CuAu(101)–sodium oxide (110) (antifluorite structure) interface / ML-r2SCAN+rVV10 (remark: this method failed a lab check) / work of separation: 1.1 J m-2
BaGe0.25Ti0.75O3/Ag0.5K0.5NbO3 interface on a (001) PrScO3 substrate / an ML model of a dielectric-dependent hybrid + spin-orbit coupling (remark: this method failed a lab check) / valence-band offset (BaTi0.75Ge0.25O3 minus K0.5Ag0.5NbO3): -0.2 eV
cubic AuOsLa2 (Fm-3m) / ML-r2SCAN+rVV10 / shear modulus of elasticity: 23 GPa
Mg3Pb on top of amorphous silica / ML-r2SCAN (remark: a learned potential made the glass) / unrelaxed work of separation: 0.8 J m-2
NbSn2 on N-terminated diamond(111) / ML-r2SCAN / interface energy: 4.2 J m-2
rhombohedral ULi8Se6 (R-3), (14-50) surface plane / ML-r2SCAN / ionization potential (IP): 4.3 eV
trigonal Mo12VZr4SbO48 (P3) / ML-r2SCAN / high-frequency dielectric constant ε∞ (r2SCAN): 3.9
PbSnTeO6 (P312) / ML-r2SCAN / high-frequency dielectric constant ε∞ (r2SCAN): 4.2